Machine-learning estimates, not calculations

TaB$_2$ (10$\bar{1}$1)/CdZnTe$_2$ (001) [zincblende (100)] interface by surrogate r2SCAN+rVV10 (remark: this method failed a lab check: work of separation) → work of separation per unit area 1.01 J m-2
Ta$_2$C (01$\bar{1}$1)/NbO (110) interface by surrogate r2SCAN+rVV10 → work of separation per unit area 2.17 J m-2
WTe$_2$ (001)/Ag$_2$F (01$\bar{1}$1) interface by surrogate r2SCAN+rVV10 → work of separation per unit area 0.71 J m-2
P42/mnm MoO2(101) on P4/mmm MnAl(201) by surrogate r2SCAN+rVV10 → work of separation per unit area 2.43 J m-2
Nb$_6$C$_5$ (110)/WTe$_2$ (001) interface by surrogate r2SCAN+rVV10 → work of separation per unit area 1.3 J m-2
YbPd (110)/Ta$_5$Si$_3$ (110) interface by surrogate r2SCAN+rVV10 → work of separation per unit area 2.96 J m-2
NdMg$_2$ (111)/FeAs$_2$ (001) interface by surrogate r2SCAN+rVV10 (remark: this method failed a lab check: work of separation) → work of separation per unit area 3.02 J m-2
LiPd (0001)/K$_2$PtS$_2$ (001) interface by surrogate r2SCAN+rVV10 (remark: this method failed a lab check: work of separation) → work of separation per unit area 0.51 J m-2
CoPt (101)/MoO$_3$ (100) interface by surrogate r2SCAN+rVV10 (remark: this method failed a lab check: work of separation) → work of separation per unit area 0.81 J m-2
Ta$_3$N$_5$ (001)/CuAlS$_2$ (110) interface by surrogate r2SCAN+rVV10 → work of separation per unit area 1.63 J m-2
TiSi$_2$ (111) (Fddd)/RbBr (100) interface by surrogate r2SCAN+rVV10 (remark: this method failed a lab check: work of separation) → work of separation per unit area 0.31 J m-2
Ni$_3$Si (110)/TiNiSn (110) interface by surrogate r2SCAN+rVV10 (remark: this method failed a lab check: work of separation) → work of separation per unit area 4.26 J m-2
Pb (111) in contact with Mo-terminated Mo$_3$Si (110) (A15 structure) by surrogate r2SCAN+rVV10 (remark: this method has passed no lab check, and failed one on pairs that react) → interface separation energy 2.52 J m-2
P6/mmm YCo5(0001) on Fm-3m Al(111) by surrogate r2SCAN+rVV10 → work of separation per unit area 4.76 J m-2
P63/mmc Nd(0001) on P63/mmc Tl(0001) by surrogate r2SCAN+rVV10 → work of separation per unit area 1.54 J m-2
GeSe (001)/BiAlO$_3$ (11$\bar{2}$0) interface by surrogate r2SCAN+rVV10 → work of separation per unit area 0.73 J m-2
Ti$_2$N (110)/PbTe (100) interface by surrogate r2SCAN+rVV10 (remark: this method failed a lab check: work of separation) → work of separation per unit area 2.19 J m-2
LaNi$_2$ (100)/Ca$_4$As$_2$O (001) interface by surrogate r2SCAN+rVV10 (remark: this method failed a lab check: work of separation) → work of separation per unit area 1.42 J m-2
Fm-3m ScS(100) on I4/mcm Ta2B(101) by surrogate r2SCAN+rVV10 → work of separation per unit area 2.93 J m-2
Rh (111)/HgIn (01$\bar{1}$2) interface by surrogate r2SCAN+rVV10 → work of separation per unit area 3.04 J m-2
PdHg (111)/Cs (100) interface by surrogate r2SCAN+rVV10 → work of separation per unit area 1.33 J m-2
Fm-3m InTe(110) on I-42m Cu2HgGeS4(110) by surrogate r2SCAN+rVV10 (remark: this method failed a lab check: work of separation) → work of separation per unit area 0.65 J m-2
BaSnO$_3$ (100)/ZnO (10$\bar{1}$0) interface by surrogate r2SCAN+rVV10 → work of separation per unit area 1.49 J m-2
HoRh (110)/K$_2$PtS$_2$ (011) interface by surrogate r2SCAN+rVV10 (remark: this method failed a lab check: work of separation) → work of separation per unit area 0.97 J m-2